# ML estimates

[ML-r2SCAN+rVV10] rubidium potassium thallium chloride (Rb2KTlCl4) in P2/m: hole effective mass = 3.5 m_e
[ML-r2SCAN meta-GGA] Zn2RhSbO6 in R3: static k value = 14.6